CsRb3In2O5 (cesium rubidium indium oxide) (#8) by ML-r2SCAN + spin-orbit coupling => conduction spin splitting 0.0 meV
LaPtSn3 intermetallic (#65) by ML-r²SCAN => elastic constant (C44) 39.7 GPa
Li8Er2Mg3Ge3O16 (#2) by ML-r²SCAN => density 4.66 g/cm³
Rb2CdV2O6Cl2 (#8) by ML-r²SCAN => electronic polarisability 25.3 Å³ per formula unit
CaLaAgAu intermetallic (#216) by ML-r²SCAN => cohesive energy 3.66 eV/atom
Nd3MnAlS7 (neodymium manganese aluminum sulfide) (#173) by ML-r²SCAN => hole mass (in the ab plane) 3.3 m_e
Bi4GeO2 (#63) by ML-r2SCAN+rVV10 => Young's modulus 44.2 GPa
HfZrMo4O16 (hafnium zirconium molybdenum oxide) (#166) by ML-r2SCAN shifted to the HSE06 gap => direct absorption at 589 nm 0.0 per μm
Fe4CoB2Ga (#140) by ML-r²SCAN => elastic constant (C66) 118.7 GPa
Al3O3P (#166) by ML-r²SCAN => Debye temperature 816 K
Ba6Sc3P3IBr9Cl2 (#2) by ML-r2SCAN + spin-orbit coupling => valence spin splitting coefficient α 0.0000 eV Å
Ca2Ga3SbRu2Rh10 (P-4m2) by ML-r²SCAN => reflectance (550 nm) 63.7 %
Rh(001) on NbO(110) (niobium monoxide structure) by ML-r2SCAN+rVV10 (remark: this method failed a lab check) => work of adhesion (at most twice the metal's surface energy) 4.14 J/m²
Ti2Co10Cu15Ru3 intermetallic (#140) by ML-r²SCAN => Young's modulus 196 GPa
CuTcO2 (copper technetium oxide) (#12) by ML-r2SCAN+U => largest spin moment within a sphere 1.23 μB
CuBi2F12 (copper bismuth fluoride) (#15) by ML-r²SCAN => elastic constant (C13) 21 GPa
HfTiCu2As4 (hafnium titanium copper arsenide) (#99) by ML-r²SCAN => Poisson ratio 0.307
MgMnNiCo intermetallic (#216) by ML-r²SCAN => reflectance (dip in reflectance) 43.2 %
RaNaAuSe3 (P21/m) by ML-r2SCAN+rVV10 shifted to the HSE06 gap => onset of direct absorption at 10 per μm 1.93 eV
Ca6P2At3Br3F12 (#10) by ML-r2SCAN shifted to the HSE06 gap + spin-orbit coupling => refractive index at 589 nm 1.98
BaSr3YSi4Au6 (#25) by ML-r²SCAN => hydrostatic bulk modulus 68 GPa
Zr2Sc2NbGe3 (zirconium scandium niobium germanide) (#139) by ML-r²SCAN => least unscreened plasma energy over polarisations 2.27 eV
KNpI2Br6 (P-1) by ML-r2SCAN+rVV10 => distance to the next valence band of its spin 0.052 eV
Hf2Zn7In intermetallic (#115) by ML-r²SCAN => rms Fermi velocity 6.24 ×10⁵ m/s